# Neural-network predictions for possibly hypothetical materials (not calculations)

Crystal & Theory & Remark & Predicted Tauc gap [eV] \\
\hline
amorphous Ge30As35Te25Se10 & ML-r²SCAN with HSE06's shift & a learned potential made the glass; this method failed a lab check & 0.63 \\